# Machine-learning estimates for materials that may not exist (not first-principles results)

When Sr4CoNbO8 (Cm) is calculated with ML-r2SCAN+U, the electronic permittivity is 4.62.

When Mn2AlVP4O16 (P-1) is calculated with ML-r2SCAN+U and HSE06, the electronic permittivity is 3.19.

When tetragonal ZrHfBa2N4 (P4mm, No. 99) is calculated with ML-HSE06, the electronic permittivity is 6.20.

When trigonal Mg5TeSe4 (P-3, No. 147) is calculated with ML-HSE06, the electronic permittivity is 5.95.

We ran ML-r2SCAN on tetragonal In2TeS4 (I4/m, No. 87) and found that its electronic permittivity by r2SCAN is 7.18.

When rhombohedral CuTmTe2 (R-3m, No. 166) is calculated with ML-r2SCAN, the electronic permittivity by r2SCAN is 9.3.

When monoclinic IrSr3LiO6 (C2/c, No. 15) is calculated with ML-HSE06, the electronic permittivity is 4.38.

We ran ML-r2SCAN and r2SCAN+rVV10 on BiSb3Se6 (R-3m) and found that its electronic permittivity is 20.2.

We ran ML-HSE06 on monoclinic Sc2Ba2Se5 (C2/m, No. 12) and found that its electronic permittivity is 6.06.

We ran ML-HSE06 on monoclinic CdTi4As6O24 (P2_1/c, No. 14) and found that its electronic permittivity is 3.50.

When V2Fe11O17F5 (Amm2) is calculated with ML-HSE06, the electronic permittivity is 4.92.

When monoclinic SnRb2GeBr6 (Cc, No. 9) is calculated with ML-r2SCAN, the electronic permittivity by r2SCAN is 4.94.

We ran ML-r2SCAN+U and HSE06 on rhombohedral Al3TeO6 (R3, No. 146) and found that its electronic permittivity is 3.97.

We ran ML-r2SCAN on cubic WSnCu6Se8 (F-43m, No. 216) and found that its electronic permittivity is 9.3.

When monoclinic LiVO3 (lithium metavanadate) (P2_1, No. 4) is calculated with ML-r2SCAN, the electronic permittivity is 3.09.

We ran ML-r2SCAN and r2SCAN+rVV10 on trigonal PdO2 (palladium dioxide) (P-3m1, No. 164) and found that its electronic permittivity is 9.9.

When triclinic La2SiO7C (P-1, No. 2) is calculated with ML-HSE06, the electronic permittivity is 3.30.

When GdMg21Bi7Au2O36 (P-1) is calculated with ML-HSE06, the electronic permittivity is 4.19.

When MgHg2S3O12 (P3) is calculated with ML-r2SCANh, the electronic permittivity is 2.94.

When cubic NbCs3Se4 (I-43m, No. 217) is calculated with ML-r2SCAN, the electronic permittivity by r2SCAN is 3.84.

We ran ML-HSE06 on orthorhombic In3PS3 (Pmn2_1, No. 31) and found that its electronic permittivity is 5.99.

When orthorhombic Bi2CoMnAs2O8 (Fmmm, No. 69) is calculated with ML-HSE06, the electronic permittivity is 4.72.

We ran ML-HSE06 on triclinic SrFeC2O6 (P-1, No. 2) and found that its electronic permittivity is 2.82.

When CdGeP2 (Pna21) is calculated with ML-r2SCAN, the electronic permittivity by r2SCAN is 10.5.

When monoclinic Hf2K2Ge13Te10S8 (C2/c, No. 15) is calculated with ML-r2SCAN, the electronic permittivity by r2SCAN is 12.6.

We ran ML-r2SCAN on rhombohedral Sn2CaLi2Te4 (R-3m, No. 166) and found that its electronic permittivity is 10.2.

We ran ML-r2SCAN on triclinic In2B8O15 (P-1, No. 2) and found that its electronic permittivity is 2.78.

We ran ML-HSE06, on the structure from r2SCAN+U on triclinic SnTiCu2Li4O8 (P-1, No. 2) and found that its electronic permittivity is 4.09.

When Gd6AlInHg2S14 (P63) is calculated with ML-HSE06, the electronic permittivity is 6.59.

We ran ML-r2SCAN on monoclinic InLiCs3S5 (C2, No. 5) and found that its electronic permittivity is 3.52.

When cubic FeLiK2F6 (Fm-3m, No. 225) is calculated with ML-r2SCAN+U and HSE06, the electronic permittivity is 2.18.

When monoclinic NH4La(SO4)2 (ammonium lanthanum sulfate) (P2_1/m, No. 11) is calculated with ML-r2SCAN, the electronic permittivity is 2.67.